Every entry in this file is a machine-learned estimate of what the listed functional would return, not a calculated or measured result. Some random noise has been added.

Going by ML-HSE06, the interstitial trapping energy for an extra B atom between lattice sites added to a monovacancy with two B substituted in its first shell in silicon (remark: all defects neutral) should be 5.6 eV.
For reference, the ML-r2SCAN+rVV10 relaxed film-substrate work of separation for the Pd(111)-on-polar orthorhombic hafnia-type HfO2(110) interface carrying a sheet density of 4.1e14 H atoms per cm² (remark: this method failed a lab check: a work of adhesion's change between two substrates) is 1.58 J/m².
For the Bi(0001)/anti-rutile-type Ti2N(111) boundary decorated with H impurities at 1.3e15 cm⁻² (remark: this method has passed no lab check, and failed one on pairs that react), we find the ML-r2SCAN+rVV10 relaxed separation energy per unit area to be 0.38 J/m2.
Question: For silicon containing vanadium on the Si sublattice and the Na-on-Si substitution as nearest neighbours, what is the binding energy (drop in energy from two distant neutral defects to one neutral pair) in ML-HSE06? Answer: 2.89 eV.
Based on ML-HSE06, the cumulative binding energy for the vacancy-centred Zn2C2V cluster in Ge (Fd-3m) (remark: all defects neutral) is estimated at about 2.2 eV.
Result for silicon containing the Sc_i defect and Ru occupying one Si site as nearest neighbours, ML-HSE06 level, neutral binding energy (referenced to the two isolated neutral defects, positive if pairing is favoured): about 1.6 eV.
[ML-r2SCAN] The work of separation (relaxed, with the impurity staying on whichever surface gives the lower energy) for an interface holding S at 1/2 monolayer coverage between Bi(0001) and rock salt-type MgO(001) (remark: not checked against measurements) is 0.3 J/m2.
Result for the Nb(110)-on-Pb-ended tetragonal perovskite-type PbTiO3(100) interface carrying 1.2e15 atoms/cm² of F (remark: not checked against measurements), ML-r2SCAN level, relaxed separation energy per unit area: 0.0 J/m2.
Note on the Te_O substitutional defect paired with Nb occupying one Ti site at nearest-neighbour distance in anatase TiO2: neutral-state binding energy with ML-HSE06 is about -0.7 eV.
For a system consisting of the K(110)/FeB-type TiSi(001) stack with an amount of Zr equivalent to 1.71 ML between the layers (remark: this method has passed no lab check, and failed one on pairs that react), the ML-r2SCAN+rVV10 work of separation after relaxation is 0.8 J/m².
At the ML-HSE06 level, the binding energy (drop in energy from two distant neutral defects to one neutral pair) for a defect pair in Si3N4 with an extra Au atom between lattice sites next to an extra Al atom between lattice sites is 2.4 eV.
Checked the ML-r2SCAN segregation energy per atom (most stable interface position minus a position inside the semiconductor) for one Sb atom in place of a host Ge atom at the Ge(110) face beneath a layer of CaGe (remark: an idealized interface) and got -1.1 eV.
For a system consisting of an extra Co atom between lattice sites at the plane of contact between Sc5Si3 and Si(111) (remark: an idealized interface), the ML-r2SCAN segregation energy (final minus initial energy as the dopant leaves the semiconductor interior for the best interface site) is -2.47 eV.
For the incremental binding energy (separate cluster and interstitial minus the combined complex, all neutral) of the Mn_i defect added to the vacancy-dopant cluster P4V in Si, ML-HSE06 yields 2.29 eV.
Next is a single Fe interstitial at the interface that Si(111) forms with W (bcc) (remark: an idealized interface), where ML-r2SCAN puts the segregation energy at about -2.6 eV.
Result for the NiAl(110)/SrO-ended SrTiO3(001) (cubic perovskite structure) stack with 3.3 S atoms per square nanometre between the layers (remark: this method failed a lab check: a work of adhesion's change between two substrates), ML-r2SCAN+rVV10 level, relaxed separation work (lower of the values for leaving the impurity on the film or on the substrate): about 0.90 J/m².
Within ML-HSE06, the pair dissociation energy (energy needed to split the neutral pair into isolated neutral defects) for an adsorbed Ni atom and one As atom in place of a host W atom in adjacent positions in the monolayer WSe2 lattice comes to 3.01 eV.
ML-HSE06 neutral-pair binding energy for the first-neighbour pair formed by O occupying one Si site and Au occupying one Si site in silicon: 1.9 eV.
